Machine-learning estimates, not calculations

ML-estimated hybrid DFT (HSE06) run on monoclinic HfO2, copper interstitial paired with a substitutional tantalum impurity at the hafnium site (remark: shallow levels aren't counted) finished: (3+/2+) thermodynamic transition level above the valence band edge = 2.09 eV